{"formula": "ScCo5Si2", "sg": "#123", "xc": "ML-r²SCAN", "mean sound speed [km/s]": 3.63}
{"formula": "BaNi2(AsO4)2", "sg": "#31", "xc": "ML-r2SCAN+U", "mean sound speed [km/s]": 3.22}
{"formula": "SrCaSc2W", "sg": "#123", "xc": "ML-r²SCAN", "mean sound speed [km/s]": 2.44}
{"formula": "palladium monogermanide", "sg": "#11", "xc": "ML-r²SCAN", "mean sound speed [km/s]": 2.60}
{"formula": "Ra4Co2Bi2Te5Se5", "sg": "#43", "xc": "ML-r2SCAN+rVV10", "mean sound speed [km/s]": 1.71}
{"formula": "BaLaZn2Si2", "sg": "#164", "xc": "ML-r²SCAN", "mean sound speed [km/s]": 3.25}
{"formula": "CuSiAgGeRh", "sg": "P6/mmm", "xc": "ML-r²SCAN", "mean sound speed [km/s]": 2.24}
{"formula": "PdCa2Ag2", "sg": "#36", "xc": "ML-r²SCAN", "mean sound speed [km/s]": 2.01}
{"formula": "Dy2SiGeAu2", "sg": "#174", "xc": "ML-r²SCAN", "mean sound speed [km/s]": 2.39}
{"formula": "CaIrIn2", "sg": "#63", "xc": "ML-r²SCAN", "mean sound speed [km/s]": 2.06}
{"formula": "Hf3AlC2", "sg": "#194", "xc": "ML-r²SCAN", "mean sound speed [km/s]": 3.89}
{"formula": "NaCaH3", "sg": "#221", "xc": "ML-r²SCAN", "mean sound speed [km/s]": 4.48}
{"formula": "Ag2Mn3Ir", "sg": "#166", "xc": "ML-r²SCAN", "mean sound speed [km/s]": 2.61}
{"formula": "Ti3Au4Zn2", "sg": "#164", "xc": "ML-r²SCAN", "mean sound speed [km/s]": 1.94}
{"formula": "Ir3MgC", "sg": "#15", "xc": "ML-r²SCAN", "mean sound speed [km/s]": 2.90}
{"formula": "Pd4SnSb", "sg": "#12", "xc": "ML-r²SCAN", "mean sound speed [km/s]": 1.89}